Sn₂CuZn₂P₃ (P6₃/mmc) by ML-r²SCAN → Pugh ratio (K/G) 2.1
Ti₄W₃Rh (Pmmm) by ML-r²SCAN → Pugh ratio (K/G) 3.7